Properties predicted by machine learning

ML-r2SCAN meta-GGA run on Ag (I41/amd), dilute W solute finished: solution energy referenced to the solute's elemental chemical potential = 3.35 eV
ML-HSE06 hybrid DFT run on K2Tl2SnCl6 (Fdd2) finished: predicted band gap = 3.48 eV
an ML model of a learned potential run on amorphous Ge15S13Ga12Se60 finished: mass density = 3.93 g/cm3
ML-r2SCAN meta-GGA run on F4 Ho1 Na1 (P2_1) finished: high-frequency dielectric constant = 2.23
ML-HSE06 with spin–orbit coupling run on SiGe (Ge content 71.875%)–Al0.375Ga0.625As0.5625P0.4375 heterointerface on a (110) GaAs substrate (remark: this method failed a lab check) finished: conduction band step from Si0.28125Ge0.71875 to Al0.375Ga0.625As0.5625P0.4375 = 0.28 eV
ML-r2SCAN+U run on F6 Mg1 Rb1 Ti1 (Imma) finished: effective mass (holes) = 31.9 m_0
ML-RPBE run on BaCa2Zn (P4mm), (210) surface finished: DFT-RPBE adsorption energy E_ads of S = -2.96 eV
ML-r2SCAN meta-GGA run on In2 Mn3 Pd1 (P4/mmm) finished: plasma energy ħω_p = 3.87 eV
ML-r2SCAN meta-GGA run on Be1 Mg14 O16 Zn1 (P4/mmm), at 300 K finished: κL (isotopically pure) = 23.7 W/m-K
ML-r2SCAN+rVV10 run on Ga1 K2 Li1 Sb2 (P-1) finished: conduction-band effective mass = 0.80 m_0
ML-HSE06 hybrid DFT run on LiAgHg2Br6 (R-3) finished: predicted band gap = 2.39 eV
ML-r2SCAN+U and PBEsol+U run on S6 Sb2 Si3 (P-1) finished: total (electronic + ionic) dielectric constant = 8.6
ML-r2SCAN+rVV10 with HSE06 band edges run on cubic ScSe(100)/cubic FeSi(100) (remark: this method failed a lab check) finished: ΦBn = 0.78 eV
an ML model of the study of adsorption in HSE06 (starting from r2SCAN+rVV10's structures) run on Ge5 S2 Se2 Te1(010) surface (P2_1/c) finished: energy of oxygen adsorption with the Heyd–Scuseria–Ernzerhof (HSE06) functional = 1.40 eV
ML-r2SCAN meta-GGA run on Al1 As2 Li3 Mo1 O14 S1(100) surface (P-1) finished: ionization potential = 7.47 eV
an ML model of a dielectric-dependent hybrid with spin–orbit coupling run on PbTiO3/Y0.5Bi0.5ScO3 on CaZr0.75Ti0.25O3(001) (remark: this method failed a lab check) finished: conduction band step from PbTiO3 to Y0.5Bi0.5ScO3 = 1.71 eV